Estimated by a model fitted to DFT

Calculations on Ce(111) on LaInO3(100) (orthorhombic perovskite structure) with ML-r2SCAN+rVV10 (remark: this method failed a lab check: a work of adhesion's change between two substrates) yield a work of separation of 3 J/m².
Calculations on Y2BiO2(001) (I4/mmm) grown on PdHg(101) (P4/mmm) with ML-r2SCAN+rVV10 yield a work of separation of 2.6 J/m².
Calculations on Pnma GdGaO3(100) on F-43m CdSe(110) with ML-r2SCAN+rVV10 yield a work of separation of 0.6 J/m².
Calculations on Imm2 Cu2GeTe3(010) on I4/mmm Rb2CaH4(001) with ML-r2SCAN+rVV10 (remark: this method failed a lab check: work of separation) yield a work of separation of 0.4 J/m².
With ML-r2SCAN+rVV10, we obtain for Zr3Te(100) (I-4) grown on CsPbBr3(100) (Pm-3m) (remark: this method failed a lab check: work of separation) a work of separation of 1.5 J/m².
Calculations on Fd-3m Si(100) on P4/nmm CaHI(001) with ML-r2SCAN+rVV10 yield a work of separation of 0.3 J/m².
Calculations on BaBiO3(001) (C2/m) grown on LiO(0001) (P6_3/mmc) with ML-r2SCAN+rVV10 yield a work of separation of 1.2 J/m².
Calculations on TiN(100) (Fm-3m) grown on Ho(10-11) (P6_3/mmc) with ML-r2SCAN+rVV10 yield a work of separation of 2.2 J/m².